Calculated results with some random noise added

formula  symmetry  case  method  remark  result
SiC  F-43m  Na migration by the interstitial mechanism, 3C, charge +1  approximate HSE06  -  hopping barrier for long-range diffusion (in all three dimensions) 1.79 eV
c-Si  -  complex of one Sn atom in place of a host Si atom and the Si vacancy at nearest-neighbour separation  approximate HSE06  -  binding energy (positive if they attract) (Sn_Si(0) + v_Si(+1) → Sn_Si–v_Si(+1)) 1.62 eV
polar orthorhombic HfO2  -  N_O-Sr_Hf pair  approximate HSE06  -  pair binding energy for a Fermi level at mid-gap -0.99 eV
α-Al2O3  -  Al monovacancy and the Si_Al substitutional defect on neighbouring sites  approximate HSE06  Si_Al–v_Al can rearrange into a lower defect  +1/0 charge-state transition energy above the VBM 1.27 eV
β-Ga2O3  C2/m  Mg on Ga's site next to a vacancy of Ga  approximate HSE06  Mg_Ga–v_Ga(-4) may not be converged; Mg_Ga–v_Ga can rearrange into a lower defect; v_Ga can rearrange into a lower defect  stabilization energy of the pair in Mg_Ga(-1) + v_Ga(-3) → Mg_Ga–v_Ga(-4) -0.41 eV
wurtzite AlN  -  nearest-neighbor pair of a V_N vacancy and O on the N site  approximate HSE06  O_N–v_N(+4) may not be converged  transition level above valence band (+4/+2) 0.87 eV
monoclinic ZrO2  P21/c  interstitial O next to interstitial O  approximate HSE06  O_i–O_i(0) is lower with its parts further apart  neutral complex dissociation energy -0.37 eV
zinc-blende GaAs  -  arsenic in place of one gallium atom next to tellurium in place of one arsenic atom  approximate HSE06  -  energy lowering upon pairing, As_Ga(0) + Te_As(+1) + e⁻ → As_Ga–Te_As(0) 0.57 eV